Predictions of a model fitted to DFT for real and hypothetical materials (not simulated directly)

ML-r2SCAN run on PbLa2TeO8 (P-1, #2) (remark: without LO-TO splitting) finished: highest Γ-point phonon frequency = 699 cm⁻¹
ML-r2SCAN run on MgMo6Te6 (C2/m) (remark: without LO-TO splitting) finished: highest Γ-point phonon frequency = 305 cm⁻¹
ML-r2SCAN run on VMn2B4 (Pna2_1, #33) (remark: without LO-TO splitting) finished: highest Γ-point phonon frequency = 868 cm⁻¹
ML-r²SCAN+U run on Li6Ti7Mn2Sb2O25 (P-1, #2) (remark: without LO-TO splitting) finished: highest Γ-point phonon frequency = 811 cm⁻¹
ML-r²SCAN+U run on Ti4Ge(PO4)6 (R3, #146) (remark: without LO-TO splitting) finished: highest Γ-point phonon frequency = 1241 cm⁻¹
ML-r²SCAN+rVV10 run on YMnInSe3 (P2_1/m, #11) (remark: without LO-TO splitting) finished: highest Γ-point phonon frequency = 240 cm⁻¹
ML-r2SCAN run on Ti7VGa8Sb7As (P4/nmm, #129) (remark: without LO-TO splitting) finished: highest Γ-point phonon frequency = 290 cm⁻¹
ML-r2SCAN run on SrWO4 (Pbcn, #60) (remark: without LO-TO splitting) finished: highest Γ-point phonon frequency = 937 cm⁻¹
ML-r2SCAN run on Zr2In9 (P-3m1, #164) (remark: without LO-TO splitting) finished: highest Γ-point phonon frequency = 194 cm⁻¹
ML-r2SCAN run on Li2SiSe2S (Cmc2_1, #36) (remark: without LO-TO splitting) finished: highest Γ-point phonon frequency = 513 cm⁻¹
ML-HSE06 run on Bi2Te5O13 (I-4m2, #119) (remark: without LO-TO splitting) finished: highest Γ-point phonon frequency = 791 cm⁻¹
ML-r²SCAN+rVV10 run on BS (R3m, #160) (remark: without LO-TO splitting) finished: highest Γ-point phonon frequency = 983 cm⁻¹
ML-r²SCAN+U run on BaRhSbO6 (C2, #5) (remark: without LO-TO splitting) finished: highest Γ-point phonon frequency = 671 cm⁻¹
ML-r2SCAN run on ScTcN2 (Pnma, #62) (remark: without LO-TO splitting) finished: highest Γ-point phonon frequency = 697 cm⁻¹
ML-r2SCAN run on AlIr2 (Fd-3m, #227) (remark: without LO-TO splitting) finished: highest Γ-point phonon frequency = 321 cm⁻¹
ML-r²SCAN+U run on MgMn3Cr2PtO12 (C2, #5) (remark: without LO-TO splitting) finished: highest Γ-point phonon frequency = 701 cm⁻¹